# Approximate values from a learned model for real and hypothetical materials (not first-principles results)

| Formula | Space group | Functional | Valence-band linear Rashba/Dresselhaus spin-splitting coefficient [eV Å] |
|---|---|---|---|
| C10H16Zr2I4N4 | P-1 | ML-r2SCAN + spin-orbit coupling | 0.0000 |
| B4H11C10O5 | I-43m | ML-r2SCAN + spin-orbit coupling | 0.0000 |
| Ag6GeWSe8 | P63mc | ML-r2SCAN + spin-orbit coupling | 0.1176 |
| Ga2Cs2Se3 | C2/m | ML-r2SCAN + spin-orbit coupling | 0.0000 |
| Cr2Bi6O15 | Ccc2 | ML-r2SCAN + spin-orbit coupling | 0.0946 |
| B24As3P | R3m | ML-r2SCAN + spin-orbit coupling | 0.0282 |
| BiRh(GeO3)3 | P212121 | ML-r2SCAN + spin-orbit coupling | 0.1073 |
| Pt2KSe3 | R-3m | ML-r2SCAN + spin-orbit coupling | 0.0000 |
| BeNi3O4 | Pnma | ML-r2SCAN + spin-orbit coupling | 0.0000 |
| Ga2GeSe2 | P3m1 | ML-r2SCAN + spin-orbit coupling | 0.1347 |
| C8H7F3O6PbS | P-1 | ML-r2SCAN + spin-orbit coupling | 0.0000 |
| Au4Rb5Br | P4/mmm | ML-r2SCAN + spin-orbit coupling | 0.0000 |
| PdOsZr2Sb2 | P2 | ML-r2SCAN + spin-orbit coupling | 0.0939 |
| C13H10ClN3O3 | P-1 | ML-r2SCAN + spin-orbit coupling | 0.0000 |
| B12H14BrCuN2 | P-1 | ML-r2SCAN + spin-orbit coupling | 0.0000 |
| Ga5P3Se2O | Pmm2 | ML-r2SCAN + spin-orbit coupling | 0.1156 |
| RbNa2Bi | Fm-3m | ML-r2SCAN + spin-orbit coupling | 0.0000 |
| K2B2S7 | C2/c | ML-r2SCAN + spin-orbit coupling | 0.0000 |
| Ba2NCl | R-3m | ML-r2SCAN + spin-orbit coupling | 0.0000 |
| MoGe6F16 | C2/c | ML-r2SCAN + spin-orbit coupling | 0.0000 |
| AlBeNa4H9 | P21/c | ML-r2SCAN + spin-orbit coupling | 0.0000 |
| Rb2CaO2 | I4/mmm | ML-r2SCAN + spin-orbit coupling | 0.0000 |
| C6H11BrO2 | P21/c | ML-r2SCAN + spin-orbit coupling | 0.0000 |
| AgInTeSe | I212121 | ML-r2SCAN + spin-orbit coupling | 0.2542 |